A fitted model's guesses for possibly hypothetical materials (not simulated directly).

the iron (110)–WSSe monolayer (Se side down) interface was studied in ML-r2SCAN+rVV10, where its unrelaxed separation energy per unit area equals 1.19 J/m2.